Estimates from a network trained on simulations for possibly hypothetical materials.

## crystalline SnTi on top of a-HfO₂
ML-DFT-r2SCAN results
remark: a learned potential made the glass; this method failed a lab check
effective work function: 3.77 eV

## largely disordered CaMo on top of a-ZrO₂, with 7 interfacial O atoms per nm²
ML-DFT-r2SCAN results
remark: a learned potential made the glass; this method failed a lab check
effective work function: 3.49 eV

## AlCa on top of a-SiO₂
ML-DFT-r2SCAN results
remark: a learned potential made the glass; this method failed a lab check
effective work function: 2.97 eV

## AuV on amorphous SiO2
ML-DFT-r2SCAN results
remark: a learned potential made the glass; this method failed a lab check
effective work function: 4.36 eV

## Co₃V on top of a-HfSiO₄
ML-DFT-r2SCAN results
remark: a learned potential made the glass; this method failed a lab check
effective work function: 4.40 eV

## crystalline Tc₃TaN₄ on top of a-ZrO₂, with 7 interfacial O atoms per nm²
ML-DFT-r2SCAN results
remark: a learned potential made the glass; this method failed a lab check
effective work function: 5.17 eV

## Nb₃Ta on top of a-HfO₂
ML-DFT-r2SCAN results
remark: a learned potential made the glass; this method failed a lab check
effective work function: 3.74 eV

## largely disordered Ba₃Al on top of a-HfSiO₄, with 2 interfacial O atoms per nm²
ML-DFT-r2SCAN results
remark: a learned potential made the glass; this method failed a lab check
effective work function: 3.52 eV